Machine-learning estimates, not calculations

## rhombohedral SrCN2(11-20) grown on orthorhombic Si2N2O(100)
surrogate r2SCAN+rVV10 results
work of separation: 1.93 J/m²

## cubic Cs2GeF6(111) grown on rhombohedral InSe(0001)
surrogate r2SCAN+rVV10 results
work of separation: 0.17 J/m²

## cubic Ag(100) grown on cubic RbCl(100)
surrogate r2SCAN+rVV10 results
remark: this method failed a lab check: work of separation
work of separation: 0.35 J/m²

## trigonal Ba5Nb4O15(0001) grown on monoclinic SnNb2O6(100)
surrogate r2SCAN+rVV10 results
work of separation: 0.67 J/m²

## tetragonal NbGa3(112) grown on cubic LuMg(110)
surrogate r2SCAN+rVV10 results
work of separation: 2.65 J/m²

## P63/mmc LaSeF(10-14) on P21/c NdSe2(100)
surrogate r2SCAN+rVV10 results
work of separation: 0.86 J/m²

## tetragonal TiGa3(112) grown on cubic UO3(100)
surrogate r2SCAN+rVV10 results
remark: this method failed a lab check: work of separation
work of separation: 1.46 J/m²

## tetragonal NbP(101) grown on orthorhombic FeAl3Si2(100)
surrogate r2SCAN+rVV10 results
work of separation: 2.61 J/m²

## cubic TiRu(110) grown on orthorhombic Pb2OClF(111)
surrogate r2SCAN+rVV10 results
remark: this method failed a lab check: work of separation
work of separation: 2.08 J/m²

## P4mm BaTiO3(110) on P-4m2 InGaP2(100) [zincblende (110)]
surrogate r2SCAN+rVV10 results
work of separation: 1.21 J/m²

## P-62m TaN(10-10) on I4/mcm Nb5Ge3(110)
surrogate r2SCAN+rVV10 results
work of separation: 4.15 J/m²

## Pm-3m YAg(100) on P4/mmm CuAu(110)
surrogate r2SCAN+rVV10 results
work of separation: 3.24 J/m²